Estimates, from a fitted model

# ML-estimated lattice parameter a [nm]; ML-estimated thermal conductivity λ [W/(m K)]
Nd2MgBaTe5 (I4/mcm, no. 140) | 0.91 0.64
Sr3Ni1.57Al0.43O7 (I4/mmm) | 0.518 2.09
RbInTe2 (I4/mcm, no. 140) | 0.88 0.91
AuBr0.6I2.4 (R-3, no. 148) | 0.93 0.496
EuP2Ru3 (P63/m, no. 176) | 0.619 9.5
EuCo4P9Si3 (Im-3, no. 204) | 0.84 5.5
Mo0.83Zr0.035Sc0.12B1.88 (P6/mmm) | 0.369 39.0
Cu2Zn0.47Fe0.53SnS4 (I-42m, no. 121) | 0.565 2.53
In5Pt (F-43m, no. 216) | 0.81 26.0
Dy0.7Tm0.3Al2 (Fd-3m, no. 227) | 0.81 16.2
Bi6S10Sn (R-3m) | 0.492 0.76
AlRh2Ni (F-43m, no. 216) | 0.451 46.3
HoCdCuAs2 (P-3m1, no. 164) | 0.421 2.15
Gd2YbTaO7 (Fd-3m) | 0.97 1.85
PtErNO (P4/nmm, no. 129) | 0.359 17.4
LaMg12 (I4/mmm, no. 139) | 1.06 33.8
CsCeTe2 (R-3m, no. 166) | 0.477 0.94
La2FeSbO7 (Fd-3m, no. 227) | 0.90 3.15
V2P0.95S0.05C (P63/mmc) | 0.308 31.9
Ba6Lu2Te3O18 (R-3m, no. 166) | 0.69 1.86
YOsAs (P-62m) | 0.69 7.3
Eu5Si3 (I4/mcm, no. 140) | 0.85 1.52
Ga6CoTe2 (P-62m) | 0.70 13.3
SrAu13 (Fm-3c, no. 226) | 0.86 76